# Learned estimates of DFT results

With ML-GGA-PBEsol, we obtain for LiCu2Sn in Fm-3m a resistivity at 300 K of 6.4 μΩ cm.

Calculations on SrLaCo2P4Rh2 in Cm with ML-r²SCAN yield a resistivity at 300 K of 60 μΩ cm.

With ML-r²SCAN, we obtain for LiPd3 in Imm2 a resistivity at 300 K of 12.4 μΩ cm.

Calculations on GdZr6CuRu5Rh3 in Immm with ML-r²SCAN yield a resistivity at 300 K of 18.0 μΩ cm.

Calculations on Ti4AlGeWN7 in P-1 with ML-GGA-PBEsol yield a resistivity at 300 K of 39.7 μΩ cm.

With ML-r²SCAN, we obtain for Nb6ZnSnPd2Ru in P4/mmm a resistivity at 300 K of 36.4 μΩ cm.

Calculations on Ca2AlSi3 in Imm2 with ML-GGA-PBEsol yield a resistivity at 300 K of 30.1 μΩ cm.

With ML-GGA-PBEsol, we obtain for Al2B2N in R-3m a resistivity at 300 K of 9.8 μΩ cm.